Rough figures, taken from calculations and perturbed at random

Within approximate HSE06, the Sc_Hf-Y_Hf pair in monoclinic HfO2 is found to have a binding energy (positive if they attract) (Fermi level at the conduction band's bottom) of -0.34 eV. Within approximate HSE06, a nearest-neighbor pair of a H_i interstitial and a tellurium atom occupying an arsenic site in In0.5Ga0.5As, with In and Ga in alternate (001) planes (the real alloy is mostly random) (remark: the host may rearrange around Te_As–H_i(0)) is found to have a pair binding energy for a Fermi level at the conduction band's bottom of 0.87 eV. A H atom at an interstitial site beside Na on the Sn site in alpha-SnO (P4/nmm) was studied in approximate HSE06, where its neutral binding energy equals 1.27 eV. The nearest-neighbour configuration of P at a site normally held by Si and F at an interstitial site in SiGe, ordered as zinc blende (the real alloy is random) was studied in approximate HSE06 (remark: P_Si–F_i(+2) can rearrange into a lower defect; P_Si(+1) can rearrange into a lower defect; F_i(+1) can rearrange into a lower defect; F_i can rearrange into a lower defect), where its pair binding energy at total charge +2 equals -0.34 eV. Within approximate HSE06, a zirconium atom occupying an indium site beside molybdenum at an indium site in bixbyite In2O3 (Ia-3) is found to have a binding energy (attraction positive) for Mo_In(+3) + Zr_In(+1) → Mo_In–Zr_In(+4) of -0.97 eV. Within approximate HSE06, Sc at a site normally held by Si adjacent to Cl occupying one C site in 4H-SiC is found to have an energy gain upon Cl_C(0) + Sc_Si(-1) → Cl_C–Sc_Si(-1) of 1.44 eV. The first-neighbour pair formed by a single N atom replacing S and the W vacancy in bulk 2H-WS2 was studied in approximate HSE06, where its binding energy (positive if they attract) (between neutral defects) equals 0.08 eV. B at a Si site next to substitutional Ga on the Si sublattice in α-quartz SiO2 was studied in approximate HSE06, where its charge-conserving binding energy for B_Si(0) + Ga_Si(-1) → B_Si–Ga_Si(-1) equals 0.85 eV.